# Estimates from a network trained on simulations for real and hypothetical materials

TlNbF6 in R-3; ML-r²SCAN+rVV10; bulk elastic modulus: 21.8 GPa
CoAl on Si(110); ML-r²SCAN; specific interfacial energy: 0.87 J m⁻²
TaNb2O6 in #113; ML-r²SCAN; formation energy per atom: -2.86 eV per atom
Ga7Se10 in #155; ML-r²SCAN and r²SCAN+rVV10; static dielectric constant ε0: 10.0